ML-r²SCAN predicts that La3Au2V2Ge4 (Immm) has a plasma frequency of 1.6 eV.
ML-r2SCAN+U predicts that the (111) surface of Cs4CoTiO6 (C2/m) has an ionization potential of 3.4 eV.
ML-r²SCAN gives the ZrOs–AlSb(110) interface an interface energy of 0.7 J/m².
ML-r2SCAN+rVV10 gives V(110) on a Nb-terminated 211 MAX-type Nb₂AlC(0001) substrate (remark: this method failed a lab check) a work of separation of 5.1 J/m².
ML-HSE06 predicts that the (111) surface plane of fluorite PuO₂ (from the bulk band edges) has an ionization potential of 6.7 eV.
ML-HSE06 predicts that C₁₈H₁₃FO₂ (R3, no. 146) has an estimated band gap of 3.8 eV.
ML-r2SCAN+rVV10 gives C₁₆H₁₂BrNO₅S (P1̄, no. 2) an estimated band gap of 2.6 eV.
ML-HSEsol predicts that Zn₆Sn₄Ge₂Sb₃P₉ (P1, no. 1) has an estimated band gap of 1.2 eV.
ML-r2SCAN+rVV10 predicts that P6222 NbSi2(10-10) on Pnma LaLuO3(001) (remark: this method failed a lab check) has a work of separation of 2.1 J/m².
ML-HSE06 gives the (022̄1) surface plane of Na₂LiRhH₆ (P3̄m1, no. 164) (from the bulk band edges) an ionization potential of 5.8 eV.
ML-r2SCAN and r2SCAN+rVV10 predicts that K₄SnSe₄ (P4̄2₁c, no. 114) has an electronic permittivity of 3.9.
ML-r²SCAN gives the (101̄2) surface plane of Ba₂Ge₃Si (R32, no. 155) a surface energy of 0.6 J/m2.